Surrogate-model predictions

| formula | functional | remark | W_sep [J m⁻²] |
|---|---|---|---|
| P4/nmm TaMoN(001) on I41/amd ScVO4(110) | surrogate r2SCAN+rVV10 | this method failed a lab check: work of separation | 1.5 |
| tetragonal NiF₂(100) grown on trigonal SrMg₂N₂(0001) | surrogate r2SCAN+rVV10 | - | 1 |